Machine-learning estimates, not calculations

{"compound": "ZrO2", "space_group": "P21/c", "system": "I migration by the vacancy mechanism, monoclinic, on O's site, paired with a vacancy of O, charge -1", "method": "ML-estimated DFT-r2SCAN", "migration barrier [eV]": 3.13}